ML-r2SCAN+rVV10 predicts that CdMnAl<sub>4</sub>Se<sub>8</sub> (space group P-4) (calculated at 300 K) has an isotope-pure lattice thermal conductivity (LTC) of 5.0 W/m·K. ML-GW (G₀W₀@r2SCAN) gives RbNaCeBr6 (space group P-31c) an estimated E<sub>gap</sub> of 4.03 eV. ML-r²SCAN predicts that RbTaWO<sub>6</sub> (space group P-1) has an α<sub>V</sub>/3 at 300 K of 9.3 ×10⁻⁶ K⁻¹. ML-r2SCAN+rVV10 gives the (0001) surface of TiNbB4 (space group P6/mmm) a WF of 4.12 eV. ML-r²SCAN gives a (1 0 0) slab of SrZnGe<sub>3</sub> (space group I4mm) a WF of 3.70 eV. ML-HSE06 on a learned potential's paths gives migration of the Mg vacancy in Mg<sub>2</sub>CdTeSe<sub>2</sub> (space group Cmc2<sub>1</sub>) (ion charge: 2, path: the easiest) an activation barrier for hopping of 0.73 eV. ML-r²SCAN gives an amorphous SiO<sub>2</sub>–HfO<sub>2</sub> dielectric stack incorporating a layer of Al–In–O with cation fractions of 75% Al and 25% In (remark: a learned potential made the glass; this method failed a lab check; the HfO2 is largely crystalline) a ΔV<sub>T</sub> of 0.093 V. ML-r2SCAN+rVV10 predicts that amorphous indium gallium tin oxide (Ga/(In+Ga+Sn) = 0.28, Sn/(In+Ga+Sn) = 0.19) (remark: a learned potential made the glass) has a density (d) of 6.44 g/cm³. ML-r2SCAN on a learned potential's paths predicts that migration of the O vacancy in Sr<sub>4</sub>Sc<sub>4</sub>B<sub>8</sub>Se<sub>11</sub>O<sub>11</sub> (space group P-1) (ion charge: -2, path: the easiest) has an activation barrier for hopping of 1.20 eV. ML-r2SCAN with hybrid band edges predicts that amorphous Ga<sub>0.9</sub>La<sub>0.1</sub>O<sub>1.09</sub>N<sub>0.27</sub> on top of GaN (remark: a learned potential made the glass; this method failed a lab check) has an electron injection barrier of 0.43 eV. ML-r2SCAN with HSE06 band edges gives Zn-site Cu in Zn<sub>4</sub>PoTe<sub>3</sub> (space group R3m) (remark: further charges may be stable) a (+/0) defect level above the top of the valence band of 0.01 eV. ML-HSE predicts that Li<sub>7</sub>O<sub>2</sub>F<sub>3</sub> (space group I4/mmm) has an electronic contribution to the dielectric constant of 2.40. ML-r²SCAN predicts that amorphous SiO2/HfO2 with an oxide layer of 75% Tb and 25% Gd (remark: a learned potential made the glass; this method failed a lab check; the HfO2 is largely crystalline) has a ΔV<sub>T</sub> of -0.423 V. ML-r2SCAN with HSE06's shift predicts that amorphous Al<sub>0.43</sub>Zr<sub>0.43</sub>Y<sub>0.14</sub>O<sub>1.71</sub> (remark: a learned potential made the glass; this method failed a lab check) has an estimated E<sub>Tauc</sub> of 5.41 eV. ML-r2SCAN on a learned potential's paths gives S<sub>i</sub> diffusion in Si<sub>2</sub>S (space group P6<sub>3</sub>/mmc) (path: the easiest) an activation barrier for hopping of 0.65 eV. ML-r²SCAN gives I in Co at 600 K a Gibbs energy of GB segregation of -1.27 eV. ML-r²SCAN predicts that La<sub>2</sub>InSn<sub>2</sub> (space group P4/mbm) has a B<sub>0</sub> of 55 GPa. ML-r²SCAN gives a (10-17) slab of GeSb<sub>2</sub>Se<sub>4</sub> (space group R3m) (from the bulk band edges) a VBM depth below vacuum of 4.59 eV. ML-r2SCAN+rVV10 predicts that VN (100) grown on Sb<sub>2</sub>Se<sub>3</sub> (100) (remark: this method failed a lab check) has an ideal work of separation of 0.54 J m-2. ML-r2SCAN with HSE06's shift gives amorphous Hf oxynitride with 32% N (remark: a learned potential made the glass; this method failed a lab check) an estimated E<sub>Tauc</sub> of 3.58 eV. ML-r²SCAN predicts that a (0 0 1) slab of Sr<sub>4</sub>Ir<sub>3</sub>O<sub>10</sub> (space group Cmce) has a WF of 4.18 eV. ML-HSE predicts that Mg-site Sb in Mg<sub>5</sub>ZnO<sub>6</sub> (space group C2/m) (remark: further charges may be stable) has a (+/0) defect level above the top of the valence band of 4.98 eV. ML-r2SCAN+rVV10 with HSE06 band edges gives R-3m KSmS2(10-14) on P63mc CdSe(10-10) (remark: 4f levels left out) a valence-band offset (KSmS<sub>2</sub> minus CdSe) of -0.52 eV. ML-r²SCAN predicts that Ba<sub>16</sub>Zr<sub>3</sub>Pt<sub>12</sub>MoO<sub>48</sub> (space group Cm) has a B<sub>0</sub> of 117 GPa. ML-r2SCAN+rVV10 with HSE06 band edges gives a LaRu<sub>2</sub> (100) contact to LiNbO<sub>2</sub> (0001) (remark: this method failed a lab check) a Schottky barrier height for electrons of 1.51 eV. ML-r2SCAN+rVV10 predicts that Ga<sub>3</sub>AsS<sub>3</sub> (space group Cm) has an isotope-pure κ<sub>ph</sub> at T = 300 K, averaged over directions (BTE, r2SCAN) of 12.1 W/m·K. ML-r2SCAN with HSE06 band edges gives a native P interstitial in CsCdP (space group P4/nmm) (at the chemical potential limit most favorable to the defect) (remark: further charges may be stable) an energy of defect formation with the Fermi level at the gap centre of 1.76 eV. ML-HSE gives WNiAs6 (space group P-1) an estimated E<sub>gap</sub> of 0.00 eV. ML-r2SCAN+rVV10 gives bilayer Nb<sub>2</sub>O<sub>5</sub> (remark: this method failed a lab check) a W<sub>sep</sub> of 0.435 J m-2. ML-r2SCAN+rVV10 predicts that P21/c XeF4(100) on Cmc21 HfGeTe4(010) (remark: this method failed a lab check) has an ideal work of separation of 0.42 J m-2. ML-HSE06+D3 predicts that Ba<sub>2</sub>CaGaPO<sub>3</sub> (space group P4/nmm) has an estimated E<sub>gap</sub> of 1.38 eV. ML-r2SCAN+rVV10 gives P63/mcm Hf5Al3N(0001) on Fm-3m TiN(100) (remark: this method failed a lab check) an ideal work of separation of 2.53 J m-2.